Surrogate-model predictions

monoclinic HfO2 (P21/c), interstitial Cu next to interstitial N by ML-HSE06 -> pair binding energy for a Fermi level at the host's own trapped hole's level -1.42 eV